Surrogate-model predictions

ML-predicted HSE06 run on monoclinic HfO2, nearest-neighbor pair of lithium replacing a hafnium atom and a calcium atom occupying a hafnium site finished: binding energy (positive if they attract) (between neutral defects) = 1.25 eV
ML-estimated HSE06 run on bixbyite In2O3 [Ia-3], complex of Ca substituting for In and Ca on the In site finished: reaction energy gain for Ca_In(-1) + Ca_In(0) → Ca_In–Ca_In(-1) = 0.33 eV
ML-estimated HSE06 run on zinc-blende InP [F-43m], N_P-Ti_In pair finished: binding energy (positive if they attract) (Fermi level at the valence band's top) = -0.09 eV
surrogate HSE06 run on β-Ga2O3, Mg on the Ga sublattice and the B_Ga substitutional defect on neighbouring sites finished: binding energy of the -1 complex = 0.16 eV
ML-predicted HSE06 run on alpha-Al2O3, F on O's site next to interstitial K finished: binding energy of the complex formed via F_O(-1) + K_i(+1) → F_O–K_i(0) = 1.41 eV
ML-predicted HSE06 run on silicon, Co_i-H_i pair finished: neutral-state association energy = 1.71 eV
ML-estimated HSE06 run on 4H-SiC, Br in place of one C atom paired with interstitial Li finished: association energy for Br_C(+1) + Li_i(+1) → Br_C–Li_i(+2) = 0.63 eV
ML-predicted HSE06 run on wurtzite GaN [P63mc], Nb on the Ga sublattice and Mn on the Ga sublattice on neighbouring sites finished: binding energy at E_F = the conduction band's bottom = 0.37 eV
ML-HSE06 run on alpha-quartz GeO2 [P3121], nearest-neighbour configuration of S at a site normally held by O and the Si_Ge substitutional defect finished: binding energy (positive if they attract) (S_O(+2) + Si_Ge(0) + h⁺ → S_O–Si_Ge(+3)) = -0.1 eV
surrogate HSE06 run on cubic Y2O3, vacancy of Y next to interstitial Li finished: binding energy of the complex formed via v_Y(-3) + Li_i(+1) → v_Y–Li_i(-2) = 2.41 eV
ML-predicted HSE06 run on InGaZnO4 [P2/m], complex of La substituting for In and substitutional Zn on the Ga sublattice, an ordered alloy finished: binding energy, neutral complex from neutral partners = 0.11 eV
ML-HSE06 run on rhombohedral LaAlO3 [R-3c], interstitial C beside Ag on the Al site finished: complex binding energy for total charge -3 = 0.16 eV